Learned estimates of DFT results for real and hypothetical materials

With ML-r2SCAN, we obtain for Hf3SrC2 [P-3m1, #164] an intraband plasma frequency of 2.74 eV.

Calculations on the interface of InGaAs (In fraction 0.75) with In0.5Al0.3125Ga0.1875As, coherently strained to (001)-oriented GaAs with ML-HSE06 + spin-orbit coupling (remark: this method failed a lab check) yield a conduction-band offset (In0.5Al0.3125Ga0.1875As minus In0.75Ga0.25As) of 0.47 eV.

With ML-r2SCAN, we obtain for the (0001) surface of Ti12Lu14O45 [P312, #149] a valence band maximum below the vacuum level of 6.49 eV.

With ML-r2SCAN, we obtain for amorphous Co78B9Hf13 (remark: a learned potential made the glass) an energy of formation of -0.03 eV per atom.

With ML-r2SCAN, we obtain for Au4LaBa [P6/mmm, #191] an estimated energy gap of 0.00 eV.

With ML-r2SCAN, we obtain for AgYCaSe3 [P-1, #2] (T = 300 K) a κL (isotopically pure) of 1.11 W m-1 K-1.

Calculations on the interface of PbHfO3 with BiGaO3, coherently strained to (001)-oriented PrScO3 with an ML model of a dielectric-dependent hybrid + spin-orbit coupling (remark: this method failed a lab check) yield a valence-band offset (PbHfO3 minus BiGaO3) of -0.02 eV.

Calculations on Ga2Ir3Y [P6/mmm, #191] with ML-r2SCAN yield an estimated energy gap of 0.00 eV.

Calculations on UCe3K3S8 [R-3m, #166] with ML-r2SCANh yield an ion-clamped dielectric constant of 4.32.

Calculations on amorphous Si20S5Te55Se20 with ML-r2SCAN+D3 (remark: a learned potential made the glass) yield a ΔEf of -0.09 eV per atom.

With ML-r2SCAN, we obtain for Mo7TiZr8C12 [Pmmn, #59] a bulk modulus B of 253 GPa.

With ML-r2SCAN, we obtain for NbBiCa4O [I4mm, #107] (remark: without LO-TO splitting) a top zone-centre optical mode of 370 cm^-1.

With ML-r2SCAN, we obtain for the (010) surface of Ca3CuAu [C2/m] a γ_surf of 0.61 J/m2.

Calculations on HfY4P5 [Immm, #71] with ML-r2SCAN yield an estimated energy gap of 0.00 eV.

With ML-r2SCAN+U, we obtain for MoTl2Sr3O9 [C2/m, #12] a hole effective mass mh* of 1.56 m₀.

Calculations on LaMg2GaWO8 [P21] with ML-r2SCAN yield an ion-clamped dielectric constant of 4.11.

With ML-r2SCAN, we obtain for a-Al0.75Mg0.17Ta0.08O1.495 (remark: a learned potential made the glass) a static k value of 9.6.

Calculations on the (0 1 0) surface of PrAs3O9 [C222_1, #20] (from the bulk band edges) with ML-HSE06 (remark: 4f levels left out) yield a valence band maximum below the vacuum level of 10.66 eV.

Calculations on the (001) surface of MnPdSr [Cm] with ML-r2SCAN yield a work function φ of 2.49 eV.

Calculations on the (10-10) surface of TiTe2 [P-3m1, #164] with ML-RPBE yield a RPBE-calculated adsorption energy E_ads for OH of 0.03 eV.

Calculations on Ca3Ga on amorphous ZrO2 with ML-r2SCAN (remark: a learned potential made the glass) yield a W_sep (unrelaxed) of 3.39 J/m2.

With an ML model of a dielectric-dependent hybrid + spin-orbit coupling, we obtain for the interface of NaSbO3 with PbZr0.25Ge0.75O3, coherently strained to (001)-oriented K0.5Ag0.5TaO3 (remark: this method failed a lab check) a conduction-band offset (PbZr0.25Ge0.75O3 minus NaSbO3) of 1.63 eV.

Calculations on a N(O) center in PdLi2O2 [Immm, #71] with ML-HSE06 (remark: further charges may be stable) yield a (0/+1) donor level above the valence band of 0.20 eV.

With ML-r2SCAN+rVV10, we obtain for Zn5Ag7 [C2/m, #12] a bulk modulus B of 111 GPa.

Calculations on In3B3Se2S3O4 [Cc, #9] with ML-r2SCAN yield a hole effective mass mh* of 1.68 m₀.

With ML-r2SCAN, we obtain for the (0001) surface of MnGe2S3 [R3] a γ_surf of 0.15 J/m2.

Calculations on a-Si0.53La0.41Y0.06O1.765 with ML-r2SCAN (remark: a learned potential made the glass) yield an estimated electronic band gap taking tail states into account of 4.57 eV.

With ML-HSE06, we obtain for a V(O) center in Cd3As2O8 [R-3m, #166] (remark: further charges may be stable) a (0/+1) donor level above the valence band of 1.83 eV.

Calculations on C on As's site in K3Ag3As2 [R-3m] with ML-r2SCAN+rVV10 with HSE06 band edges (remark: further charges may be stable) yield a (-1/0) acceptor level above the valence band of 1.04 eV.

With ML-HSE06, we obtain for La2CuFeO5 [Pc] a formation enthalpy of -2.54 eV per atom.

Calculations on amorphous Ba24Si5Se71 with an ML model of a learned potential yield a mass density of 4.54 g cm⁻³.

Calculations on amorphous Si44Al30Ta26 oxynitride with 7% N with an ML model of a learned potential yield a mass density of 3.83 g cm⁻³.